Calculated results with some random noise added

With approximate HSE, we obtain for the N_{C}–O_{C} center in 4H-silicon carbide (space group #186) a transition level above valence band (+1/-1) of 2.82 eV. With approximate HSE, we obtain for the F_{O}–Sc_{Hf} center in ferroelectric orthorhombic hafnium oxide a binding energy (positive if they attract) (F_O(-1) + Sc_Hf(-1) → F_O–Sc_Hf(-2)) of 0.34 eV. With approximate r²SCAN, we obtain for nickel interstitial migration in corundum alumina (space group #167) (q = 0) a migration barrier (in all three dimensions) of 1.52 eV.